ErAlTe3 (R3m) by ML-r²SCAN+rVV10 -> hole eff. mass 0.58 m_e
tetragonal ordered Cs0.5K0.5Po2 (P4/m) by ML-r²SCAN -> shear modulus μ 8.3 GPa
WC-type ZrTe(10-10) contact to cubic CaSe(100) by ML-r²SCAN+rVV10 with HSE06 band edges (remark: this method failed a lab check) -> n-type SBH 2.31 eV
tetragonal NbKSBr4 (P4/n), (211) facet by ML-r²SCAN -> surface energy σ 0.09 J/m2
monoclinic ErN3O9 (P21/c) by ML-r²SCAN and r²SCAN+rVV10 -> high-frequency dielectric constant ε∞ 2.65
Ni(111)–ML α-In2Se3 (tetrahedral In down) interface by ML-r²SCAN+rVV10 with HSE06 band edges (remark: this method failed a lab check) -> n-type SBH 0.25 eV
P4/mmm FePt(100) on Fm-3m GeTe(110), fit 4 by ML-r²SCAN+rVV10 with HSE06 band edges (remark: this method failed a lab check) -> n-type SBH 0.30 eV
Fe–Co–Ta–B glass (37 at.% Fe, 33 at.% Co, 9 at.% Ta and 21 at.% B) by ML-r²SCAN (remark: a learned potential made the glass) -> density ρ 9.15 g/cc
trigonal BeGeSi (P3212) by ML-r²SCAN -> Drude plasma frequency calculated with r2SCAN 2.33 eV
monoclinic Sr5Ba15As4Se14 (C2), (001) facet, from the bulk band edges by ML-HSE -> ionisation energy 3.34 eV
amorphous Ge–As–Te–Se (26 at.% Ge, 32 at.% As, 4 at.% Te and 38 at.% Se) by ML-HSE (remark: a learned potential made the glass) -> estimated Eg excluding tail states 1.81 eV
trigonal Ag3CuSc4S8 (P3m1), temperature: 300 K by ML-r²SCAN+rVV10 -> isotopically pure κph 1.13 W/m-K
ZnSe/ZnS0.25Se0.625Te0.125 on GaAs(001) by ML-HSE06 + SOC (remark: this method failed a lab check) -> valence band step from ZnS0.25Se0.625Te0.125 to ZnSe -0.17 eV
monoclinic Au2Pd8Ge (C2/m), (001) facet by ML-RPBE -> DFT-RPBE adsorption energy E_ads of H -0.33 eV
antifluorite Na2O(111)/rhombohedral Th3N4(0001) interface by ML-r²SCAN+rVV10 with HSE06 band edges -> valence band step from Th3N4 to Na2O -1.35 eV
NdV3O9 (P21/m), O vacancy by ML-DD-RSH-CAM (remark: further charges may be stable; 4f levels left out) -> (+1/0) thermodynamic transition level above the valence band edge 4.35 eV